Machine-learning estimates, not calculations

4H-SiC (P63mc), Bi_C-F_C complex by ML-predicted HSE06 (remark: shallow levels aren't counted) -> E(+4/+2) − E_VBM 0.28 eV
wurtzite GaN, Ca on the Ga sublattice and the Ge_Ga substitutional defect on neighbouring sites by surrogate HSE06 -> binding energy (positive if they attract) (Ca_Ga(-1) + Ge_Ga(+1) → Ca_Ga–Ge_Ga(0)) 0.56 eV
α-quartz SiO2, B(i) in charge state 0 by surrogate r2SCAN -> hopping barrier for long-range diffusion 1.44 eV
monoclinic HfO2, lanthanum replacing a hafnium atom paired with an extra, interstitial nitrogen atom by surrogate HSE06 (remark: shallow levels aren't counted) -> transition level above valence band (-1/-2) 2.87 eV
wurtzite AlN, Zn on Al's site next to Zr on Al's site by ML-HSE06 (remark: shallow levels aren't counted) -> transition level above valence band (0/-1) 5.08 eV
hexagonal La2O3, Ga at a site normally held by O next to F on the O sublattice by ML-estimated HSE06 -> binding energy (positive if they attract) (Fermi level at mid-gap) -0.12 eV
Si-I, Sn on the Si site next to interstitial Fe by ML-predicted HSE06 -> Fermi-level-dependent binding energy at the conduction band's bottom -0.01 eV
monoclinic ZrO2 (P21/c), substitutional In on the Zr site next to La occupying one Zr site by ML-predicted HSE06 -> energy lowering upon pairing, In_Zr(-1) + La_Zr(-1) → In_Zr–La_Zr(-2) -0.03 eV
2H-WSe2, Ca on the W sublattice as a nearest neighbour of the Al_W substitutional defect by estimated HSE06 (remark: shallow levels aren't counted) -> E(0/-1) − E_VBM 0.41 eV
beta-Ga2O3 (C2/m), Cd_Ga-Fe_i complex by estimated HSE06 -> defect-pair binding energy for Cd_Ga(-1) + Fe_i(+1) → Cd_Ga–Fe_i(0) 0.59 eV
zinc-blende ZnSe, Ga on Zn's site next to In on Zn's site by surrogate HSE06 (remark: shallow levels aren't counted) -> +2/0 thermodynamic level (from VBM) 2.07 eV
cubic BN, Lu(i) carrying total charge +3 by ML-predicted HSE06 -> kinetic barrier to long-range diffusion 2.64 eV
bulk 2H-MoS2, Cl_S-Hf_Mo complex by ML-estimated HSE06 -> binding energy (positive if they attract) (between neutral defects) 1.68 eV
bixbyite In2O3 (Ia-3), N_i defect and interstitial Cu on neighbouring sites by ML-predicted HSE06 -> energy lowering upon pairing, Cu_i(+1) + N_i(+1) → Cu_i–N_i(+2) 0.25 eV
cubic Sc2O3 (Ia-3), first-neighbour pair formed by an interstitial Mn atom and one F atom in an interstitial position by surrogate HSE06 -> reaction energy gain for F_i(-1) + Mn_i(-1) → F_i–Mn_i(-2) 0.07 eV
Hf0.5Zr0.5O2 in hafnia's polar orthorhombic form, with Hf and Zr in alternate (001) planes, Al at a Hf site paired with Ta substituting for Zr by surrogate HSE06 -> binding energy of the complex formed via Al_Hf(+1) + Ta_Zr(+1) → Al_Hf–Ta_Zr(+2) 0.08 eV
sapphire (Al2O3), In on the Al sublattice as a nearest neighbour of one Cl atom in an interstitial position by ML-estimated HSE06 (remark: shallow levels aren't counted) -> +1/0 level relative to the VBM 3.17 eV
GaSb, +3 state of La(i), zinc-blende by surrogate r2SCAN -> migration barrier 1.31 eV
rutile (TiO2), single Ca atom replacing Ti adjacent to a vacant O site by ML-estimated HSE06 -> complex binding energy with E_F at the host's own trapped hole's level 0.45 eV
rutile SnO2, first-neighbour pair formed by the Be_i defect and Lu occupying one Sn site by estimated HSE06 -> binding energy of the +1 complex 1.28 eV
ZnTe (F-43m), complex of the B_Zn substitutional defect and a single C atom replacing Te at nearest-neighbour separation by estimated HSE06 -> binding energy of the complex formed via B_Zn(+1) + C_Te(0) → B_Zn–C_Te(+1) 0.17 eV
germanium, Ga_i^-1 by surrogate r2SCAN -> rate-limiting migration barrier 0.82 eV
rutile GeO2, N on O's site next to P on Ge's site by surrogate HSE06 -> neutral binding energy 2.41 eV
Cu2O (Pn-3m), migration of interstitial Be, cuprite, charge +2 by surrogate r2SCAN -> activation energy for migration 0.59 eV